Machine-learning estimates.

Within ML-r²SCAN with HSE06's shift, amorphous Ag28Ge19In13Y40 (remark: a learned potential made the glass; this method failed a lab check) is found to have a predicted Tauc gap energy E$_{T}$ of 1.86 eV.

NiZn$_{2}$O$_{4}$ (No. 74) was studied in ML-r²SCAN+U, where its plasma frequency ω$_{p}$ equals 0.92 eV.

TaTiSrNaN$_{4}$ (No. 129) was studied in ML-r2SCAN meta-GGA, where its hole effective mass equals 0.77 mₑ.

Within ML-r²SCAN with hybrid band edges, the interface between amorphous Y$_{0.5}$Si$_{0.5}$O$_{0.7}$N$_{0.7}$ and 4H-SiC (remark: a learned potential made the glass; this method failed a lab check) is found to have an electron injection barrier of 0.90 eV.

a film of Ba(110) on ScPO$_{4}$(100) was studied in ML-r²SCAN+rVV10 with HSE06 band edges, where its n-type Schottky barrier height equals 1.07 eV.

the β-AlInTe$_{3}$/β-(Al$_{0.25}$Ga$_{0.75}$)$_{2}$O$_{3}$ interface, (−201) orientation, at the in-plane lattice constant of β-Ga$_{2}$O$_{3}$ was studied in an ML model of a dielectric-dependent hybrid+SOC (remark: this method failed a lab check), where its valence band offset of β-AlInTe$_{3}$ with respect to β-Al$_{0.5}$Ga$_{1.5}$O$_{3}$ equals 0.81 eV.

CrSc$_{3}$C$_{4}$ (No. 71) was studied in ML-r2SCAN meta-GGA, where its average linear thermal expansion coefficient at 300 K equals 7.1 ppm/K.

Within ML-r²SCAN+rVV10, HfTlLiSe$_{3}$ (No. 63) is found to have a predicted energy band gap of 1.13 eV.

MgAl2As2S (Pmn21) was studied in ML-HSEsol, where its predicted energy band gap equals 2.54 eV.

Mg3TiV2N4 (P3m1) was studied in ML-r2SCAN meta-GGA, where its predicted energy band gap equals 0.00 eV.

Within ML-r2SCAN meta-GGA, Sn$_{2}$Ir$_{2}$Sr (No. 129) is found to have a bulk modulus B$_{0}$ of 117 GPa.

Within ML-r2SCAN meta-GGA, SnInZr$_{4}$C$_{2}$ (No. 187) is found to have a shear elastic modulus of 90 GPa.

the GaAsSb (Sb content 50%)/HgCdS (Hg content 6.25%) interface, (001) orientation, at the in-plane lattice constant of In$_{0.75}$Al$_{0.25}$As was studied in ML-HSE06+SOC (remark: this method failed a lab check), where its conduction band offset of Hg$_{0.0625}$Cd$_{0.9375}$S with respect to GaAs$_{0.5}$Sb$_{0.5}$ equals -0.35 eV.

The Si vacancy in RhSiSe (No. 61) was studied in ML-r²SCAN+rVV10 with HSE06 band edges (remark: further charges may be stable), where its (1+/0) defect level above the top of the valence band equals 0.35 eV.

Au$_{26}$Pd$_{6}$In$_{4}$Ba (No. 143) was studied in ML-r2SCAN meta-GGA, where its E$_{form}$ equals -0.20 eV atom⁻¹.

Within ML-r2SCAN meta-GGA, Ga26S38(S2) (C2/m) is found to have a predicted energy band gap of 0.42 eV.

Within ML-r²SCAN+rVV10, bilayer In2Te5 (group 15) (remark: this method failed a lab check) is found to have a separation work of 0.283 J m⁻².

Pb$_{2}$Ca$_{6}$NCl (No. 225) was studied in ML-HSE06 hybrid DFT, where its predicted energy band gap equals 0.53 eV.

a film of Os(0001) on KTaO$_{3}$(110) was studied in ML-r²SCAN+rVV10 (remark: this method failed a lab check), where its work of interfacial separation per unit area equals 1.17 J m⁻².

RbMnIO6 (P312) (at 300 K) was studied in ML-r2SCAN meta-GGA, where its lattice thermal conductivity without isotope scattering equals 6.3 W m⁻¹ K⁻¹.

Within ML-r²SCAN with HSE06 band edges, Cs on Ba's site in BaSr2O3 (Immm) (in the growth that favours it most) (remark: further charges may be stable) is found to have a formation energy with the Fermi level at midgap of -0.29 eV.

Within ML-HSE06 hybrid DFT, Al2SiO5 (Cmcm) is found to have a predicted energy band gap of 7.36 eV.

Mg$_{2}$S$_{2}$O$_{4}$ (No. 12) was studied in ML-r²SCAN+rVV10, where its hole effective mass equals 1.92 mₑ.

Within ML-r2SCAN meta-GGA, Hg$_{7}$La$_{2}$ (No. 164) is found to have a bulk modulus B$_{0}$ of 54 GPa.

Within ML-r²SCAN+rVV10, C$_{23}$H$_{40}$N$_{2}$O$_{5}$ (No. 1) is found to have a hole effective mass of 17.1 mₑ.

In0.4375Al0.5625As/In0.8125Al0.1875As0.75P0.25 on In0.75Al0.25As(001) was studied in ML-HSE06+SOC (remark: this method failed a lab check), where its conduction band offset of In$_{0.8125}$Al$_{0.1875}$As$_{0.75}$P$_{0.25}$ with respect to In$_{0.4375}$Al$_{0.5625}$As equals -0.37 eV.

Ti$_{7}$HfHg$_{8}$O$_{24}$ (No. 146) was studied in ML-r²SCANh (remark: without LO-TO splitting), where its top zone-centre optical mode equals 793 cm^-1.

Within ML-r²SCAN+rVV10 with HSE06 band edges, a cubic NbN(100)/ZnTe(110) stack, lattice match 2 (remark: this method failed a lab check) is found to have an n-type Schottky barrier height of 1.00 eV.

Within ML-HSE06 hybrid DFT, a native Sb interstitial in BeSr$_{2}$Sb$_{2}$ (No. 132) (remark: further charges may be stable) is found to have a (1+/0) defect level above the top of the valence band of 0.22 eV.

Within ML-r²SCAN+rVV10 with HSE06 band edges, Cu$_{3}$TaS$_{4}$(110) covered by InGaP$_{2}$(112) [zincblende (110)] is found to have a valence band offset of InGaP$_{2}$ with respect to Cu$_{3}$TaS$_{4}$ of 0.45 eV.

a Ti(0001)/PtS$_{2}$(0001) stack was studied in ML-r²SCAN+rVV10 with HSE06 band edges (remark: this method failed a lab check), where its n-type Schottky barrier height equals 0.78 eV.

Within ML-r²SCAN+rVV10, amorphous Ti66Te34 oxide (remark: a learned potential made the glass) is found to have an energy of formation from the elements of -2.53 eV atom⁻¹.